{"compound": "ZnRb2SbP15H2", "space_group": "#2", "method": "ML-r2SCAN+rVV10", "mean electron effective mass [electron masses]": 1.14}
{"compound": "Al2Sr5Si2N8", "space_group": "#60", "method": "ML-DFT-r2SCAN", "mean electron effective mass [electron masses]": 0.69}
{"compound": "YAl4TlCl16 (yttrium aluminum thallium chloride)", "space_group": "#12", "method": "ML-r2SCAN+U+rVV10", "mean electron effective mass [electron masses]": 7.4}
{"compound": "C12H11Br4NO2", "space_group": "#4", "method": "ML-r2SCAN+rVV10", "mean electron effective mass [electron masses]": 6.3}
{"compound": "Ba2PoO4", "space_group": "#139", "method": "ML-DFT-r2SCAN", "mean electron effective mass [electron masses]": 0.272}
{"compound": "La6GePt2N6O6", "space_group": "#2", "method": "ML-DFT-r2SCAN", "mean electron effective mass [electron masses]": 1.26}
{"compound": "CaMg2N2 (calcium magnesium nitride)", "space_group": "#139", "method": "ML-DFT-r2SCAN", "mean electron effective mass [electron masses]": 0.29}
{"compound": "MgIn2Se4 (magnesium indium selenide)", "space_group": "#82", "method": "ML-DFT-r2SCAN", "mean electron effective mass [electron masses]": 0.198}
{"compound": "La2MgHfO6 (lanthanum magnesium hafnium oxide)", "space_group": "#12", "method": "ML-DFT-r2SCAN", "mean electron effective mass [electron masses]": 1.94}
{"compound": "SbSCl", "space_group": "#160", "method": "ML-r2SCAN+rVV10", "mean electron effective mass [electron masses]": 0.39}
{"compound": "NaCeIn2Br6 (sodium cerium indium bromide)", "space_group": "#146", "method": "ML-r2SCAN+U+rVV10", "mean electron effective mass [electron masses]": 46}
{"compound": "HfSc2Ga2O8", "space_group": "P-1", "method": "ML-r2SCAN+rVV10", "mean electron effective mass [electron masses]": 0.75}
{"compound": "Ca3SrBr8", "space_group": "R-3m", "method": "ML-r2SCAN+rVV10", "mean electron effective mass [electron masses]": 0.67}
{"compound": "Ni3Zr6Mg2Ge4Te5O30", "space_group": "#2", "method": "ML-r2SCAN+U", "mean electron effective mass [electron masses]": 3.5}
{"compound": "NaCdScCl6 (sodium cadmium scandium chloride)", "space_group": "#163", "method": "ML-r2SCAN+rVV10", "mean electron effective mass [electron masses]": 6.9}
{"compound": "SrAgTmS3 (strontium silver thulium sulfide)", "space_group": "#38", "method": "ML-DFT-r2SCAN", "mean electron effective mass [electron masses]": 0.55}
{"compound": "SbH14SN10", "space_group": "P21", "method": "ML-r2SCAN+rVV10", "mean electron effective mass [electron masses]": 3.8}
{"compound": "Al3InGaP8N3", "space_group": "P1", "method": "ML-r2SCAN+rVV10", "mean electron effective mass [electron masses]": 0.53}
{"compound": "Li8SiIrO8", "space_group": "#17", "method": "ML-DFT-r2SCAN", "mean electron effective mass [electron masses]": 15.1}
{"compound": "WO2F2", "space_group": "#26", "method": "ML-r2SCAN+rVV10", "mean electron effective mass [electron masses]": 0.93}
{"compound": "Ti2NbO5 (titanium niobium oxide)", "space_group": "#9", "method": "ML-r2SCAN+U", "mean electron effective mass [electron masses]": 2.8}
{"compound": "HoTaO4 (holmium tantalum oxide)", "space_group": "#141", "method": "ML-r2SCAN+rVV10", "mean electron effective mass [electron masses]": 0.92}
{"compound": "CrVPO4N", "space_group": "#5", "method": "ML-DFT-r2SCAN", "mean electron effective mass [electron masses]": 3.5}
{"compound": "Sb3O6B", "space_group": "#2", "method": "ML-DFT-r2SCAN", "mean electron effective mass [electron masses]": 1.36}